Surrogate-model predictions

{"compound": "I4/mcm CuAl2(110) on P21/c MoO2(10-1)", "method": "ML-estimated r2SCAN+rVV10", "ideal work of separation [J m-2]": 2.59}
{"compound": "P-6m2 LiPd(10-10) on Pnma SrRuO3(010)", "method": "ML-estimated r2SCAN+rVV10", "ideal work of separation [J m-2]": 3.11}
{"compound": "CuZn(110) on a molybdenum mononitride (0001) (δ-MoN structure) substrate", "method": "ML-estimated r2SCAN+rVV10", "remark": "this method has passed no lab check, and failed one on pairs that react", "ideal work of separation [J m-2]": 2.37}
{"compound": "thorium monoselenide (100)/Zr3AlN(021)", "method": "ML-estimated r2SCAN+rVV10", "ideal work of separation [J m-2]": 1.92}